Surrogate-model predictions

film of fcc Rh(111) on L12 ThRh₃(111); ML-estimated r2SCAN+rVV10; work of interfacial separation 4.1 J/m²
film of fcc Pb(100) on orthorhombic CaTiO₃(010); ML-estimated r2SCAN+rVV10 (remark: this method failed a lab check: work of separation); work of interfacial separation 0.5 J/m²
I4/mmm SrGa4(103) on P4/mmm TiAl(110); ML-estimated r2SCAN+rVV10; work of interfacial separation 2 J/m²
film of tetragonal TeO₂(101) on rhombohedral Ba₃As₂O₈(0001); ML-estimated r2SCAN+rVV10; work of interfacial separation 0.6 J/m²
film of cubic SrTl(110) on tetragonal Pd₄Se(001); ML-estimated r2SCAN+rVV10; work of interfacial separation 2.7 J/m²
film of trigonal AgScSe₂(101̄0) on hexagonal CuScO₂(101̄0); ML-estimated r2SCAN+rVV10; work of interfacial separation 0.9 J/m²
film of rhombohedral NaTmS₂(0001) on orthorhombic YF₃(101); ML-estimated r2SCAN+rVV10; work of interfacial separation 0.6 J/m²
film of trigonal Ni₂In₃(011̄1) on cubic LaZn(111); ML-estimated r2SCAN+rVV10; work of interfacial separation 2.3 J/m²
film of cubic FeCo(110) on tetragonal TaP(103); ML-estimated r2SCAN+rVV10; work of interfacial separation 3.6 J/m²
P63/mmc ScTe(10-10) on Pm-3m YbPd(111); ML-estimated r2SCAN+rVV10; work of interfacial separation 1.3 J/m²
Fm-3m DyH2(111) on Cmcm Nb2B3(010); ML-estimated r2SCAN+rVV10; work of interfacial separation 2.5 J/m²
film of cubic CoSi(110) on orthorhombic AlTaO₄(010); ML-estimated r2SCAN+rVV10 (remark: this method failed a lab check: work of separation); work of interfacial separation 1.1 J/m²
film of antiperovskite Ti₃AlC(100) on hexagonal LaZn₅(101̄0); ML-estimated r2SCAN+rVV10; work of interfacial separation 2.7 J/m²
film of face-centered cubic Ag(111) on orthorhombic YAlO₃(100); ML-estimated r2SCAN+rVV10 (remark: this method failed a lab check: work of separation); work of interfacial separation 0.9 J/m²
film of fluorite-type HgF₂(111) on trigonal Er₂O₂Se(0001); ML-estimated r2SCAN+rVV10; work of interfacial separation 1.8 J/m²
film of hexagonal Hf₅Si₃(0001) on rhombohedral TlBiTe₂(0001); ML-estimated r2SCAN+rVV10 (remark: this method failed a lab check: work of separation); work of interfacial separation 1.5 J/m²
film of cubic BeS(110) on cubic Xe(111); ML-estimated r2SCAN+rVV10; work of interfacial separation 0.1 J/m²
film of tetragonal Bi₂O₂Te(101) on cubic ZnS(111)B; ML-estimated r2SCAN+rVV10; work of interfacial separation 0.9 J/m²
Ce(111) deposited on Ta₂Si(112); ML-estimated r2SCAN+rVV10 (remark: this method has passed no lab check, and failed one on pairs that react); work of separation (WoS) 3.3 J/m²
R-3 CaSnO3(01-12) on Pm-3m CsAu(110); ML-estimated r2SCAN+rVV10; work of interfacial separation 0.5 J/m²
film of FeB-type ZrGe(110) on orthorhombic SrBi₂Ta₂O₉(100); ML-estimated r2SCAN+rVV10 (remark: this method failed a lab check: work of separation); work of interfacial separation 2.2 J/m²
film of cubic CoGa(110) on cubic YPd₃(111); ML-estimated r2SCAN+rVV10; work of interfacial separation 3 J/m²
film of hexagonal Tm(0001) on hexagonal Ta₂GaC(0001); ML-estimated r2SCAN+rVV10; work of interfacial separation 3.8 J/m²
film of rhombohedral TlBiS₂(0001) on trigonal La₂O₂S(0001); ML-estimated r2SCAN+rVV10; work of interfacial separation 0.3 J/m²